Estimates only: a machine-learned model predicted what each named method would give, and no value below is a calculation or measurement. Some random noise has been added.

If ML-HSE06 is used for one Al atom in an interstitial position held at the vacancy-centred P3V cluster in Ge (remark: all defects neutral), the resulting binding energy of the added interstitial is 4.6 eV.
[ML-HSE06] The capture energy (drop in energy on adding one neutral interstitial to the neutral cluster) for the Hf interstitial trapped by a vacancy with four C on neighbouring lattice sites in diamond-cubic Ge is 6.6 eV.
The ML-HSE06 number for the vacancy-dopant cluster binding energy (amount by which the neutral cluster lies below all its isolated neutral parts) of a cluster of two P and two N substituted next to a vacancy in germanium (Ge) is 6.46 eV.
The value we adopt for the ML-HSE06 binding energy for neutral pair from neutral constituents (positive = bound) of a defect pair of chromium at an interstitial site and magnesium at a substitutional site in germanium (Ge) is about 2.0 eV.
Note that the ML-HSE06 interstitial binding energy (relative to the existing neutral cluster and a distant neutral interstitial, positive if bound) for the complex formed when F at an interstitial site joins the vacancy-centred Al3V cluster in Si-I is 3.4 eV.
Note on the Hf_i–Li_Si pair in zinc-blende Si0.5Ge0.5 (an ordered alloy): pair binding energy (positive if bound) for neutral pair from neutral constituents with ML-HSE06 is 2.8 eV.
Result for Te on Ge's site next to interstitial W in diamond-cubic Ge (Fd-3m), ML-HSE06 level, binding energy (neutral pair from neutral constituents, energy released on pairing): 0.8 eV.
If ML-HSE06 is used for the vacancy-Na pair (V_{Ge}–Na_{Si}) in zinc-blende Si0.5Ge0.5 (F-43m, compositionally ordered alloy), the resulting E_b for neutral defects (isolated defects minus complex) is 1.7 eV.
If you need the E_bind for neutral pair from neutral constituents (positive if bound) for iron at a substitutional site adjacent to palladium at an interstitial site in α-Ge, ML-HSE06 gives 1.5 eV.
The table lists the ML-HSE06 binding energy (positive if they attract) (between neutral defects) for a complex of zinc on the germanium site and bismuth on the germanium site in zinc-blende SiGe (#216, modeled as an ordered alloy) as about 1.4 eV.
The interstitial detachment energy (cost of moving the added interstitial far from the cluster, all species neutral) for an interstitial Fe atom attached to a vacancy whose nearest neighbours include four S in Si-I, according to ML-HSE06, is 1.0 eV.
With the ML-HSE06 functional, the binding energy (positive if they attract) (between neutral defects) for F on Ge's site next to interstitial Ag in diamond-cubic Ge (Fd-3m) works out to 2.18 eV.
The predicted binding energy of the added interstitial for the defect in diamond cubic Si (Fd-3m) made by adding the Mo interstitial to the Mg3V complex (remark: all defects neutral), using ML-HSE06, is about 2.6 eV.
When In on Ge's site next to interstitial Nb in diamond-cubic Ge (Fd-3m) is treated with ML-HSE06, the binding energy for neutral pair from neutral constituents (positive = bound) is 0.9 eV.
When the complex formed by germanium-site bromine and germanium-site fluorine (BrGe–FGe) in zinc-blende Si0.5Ge0.5 (alloy with ordered site occupancy) is treated with ML-HSE06, the E_b (neutral pair from neutral constituents, > 0 is attractive) is 2.55 eV.
Question: For interstitial Li next to interstitial Zn in diamond cubic Si (Fd-3m), what is the binding energy (neutral defects, positive means attraction) in ML-HSE06? Answer: 1.0 eV.
